Calculated results with some random noise added

Nitrogen at an oxygen site paired with a missing oxygen atom in monoclinic HfO2 was studied in approximate HSE06, where its binding energy (positive if they attract) (N_O(-1) + v_O(-1) → N_O–v_O(-2)) equals -0.62 eV.